ML-r2SCAN+U predicts that Cs2RbCe3Br9 (Pnma) has a G of 8.7 GPa. ML-r2SCAN+rVV10 predicts that Y2InSn3 (Cmmm) has a G of 35.2 GPa. ML-r²SCAN gives Be2Pt9Cu (P4/mmm) a G of 89 GPa. ML-r²SCAN predicts that La3NiRhAuAl3 (P-6) has a G of 28.5 GPa. ML-r²SCAN predicts that CsTi2Ni4O12 (C2/m) has a G of 32.7 GPa. ML-r2SCAN+U predicts that La3Ti2O4N3 (Immm) has a G of 95 GPa. ML-r²SCAN gives CdZn4Se5 (I-4m2) a G of 25.5 GPa. ML-r²SCAN gives Nb5Ge3P (P63/mcm) a G of 103 GPa. ML-r²SCAN predicts that ScNiPdPt (Pmmm) has a G of 83 GPa. ML-r²SCAN gives CuCdAlSe3 (C2221) a G of 23.6 GPa. ML-r²SCAN predicts that Tb3Al (R-3m) has a G of 30.0 GPa. ML-r²SCAN predicts that Ce2Sc3Si4 (P6mm) has a G of 54 GPa. ML-PBEsol predicts that CoGa4Sn (F-43m) has a G of 26.5 GPa. ML-r²SCAN predicts that Mg2Pt8As (P4/mmm) has a G of 79 GPa. ML-r²SCAN predicts that RhCu2 (P-3m1) has a G of 77 GPa. ML-r2SCAN+U predicts that Bi2AsN3O12 (Pc) has a G of 17.1 GPa.